Estimated by a model fitted to DFT

Q: What does estimated HSE06 give for the Ag_In-Cl_O pair in bixbyite In2O3?
A: The binding energy of the -1 complex is 1.43 eV.